Estimates from a network trained on simulations.

When cubic CdSe (100) deposited on orthorhombic BaAu2P4 (001) is calculated with ML-r2SCAN+rVV10 (remark: this method failed a lab check), the interfacial work of separation is 0.89 J/m2.

We ran ML-r2SCAN+rVV10 on Fm-3m KCl(110) on Pnnm CaBr2(110) (remark: this method failed a lab check) and found that its interfacial work of separation is 0.31 J/m2.

We ran ML-r2SCAN+rVV10 on hexagonal YSi2 (10-10) deposited on orthorhombic ScAlN2 (100) [wurtzite (11-20)] (remark: this method failed a lab check) and found that its interfacial work of separation is 1.81 J/m2.

When cubic Cu (111) deposited on TiO2 (110) [P4_2/mnm] is calculated with ML-r2SCAN+rVV10 (remark: this method failed a lab check), the interfacial work of separation is 0.94 J/m2.

When cubic CsPbBr3 (110) deposited on cubic BaSnO3 (100), fit 2 is calculated with ML-r2SCAN+rVV10 (remark: this method failed a lab check), the interfacial work of separation is 0.72 J/m2.

When Pnnm RuAs2(101) on R32 Ni3S2(10-11), fit 2 is calculated with ML-r2SCAN+rVV10 (remark: this method failed a lab check), the interfacial work of separation is 1.78 J/m2.

We ran ML-r2SCAN+rVV10 on P-31c Ti3O(0001) on Fm-3m TiN(100) (remark: this method failed a lab check) and found that its interfacial work of separation is 3.34 J/m2.

When R-3m RbLaS2(10-14) on Cm ScGa3N4(010) [wurtzite (11-20)] is calculated with ML-r2SCAN+rVV10 (remark: this method failed a lab check), the interfacial work of separation is 0.91 J/m2.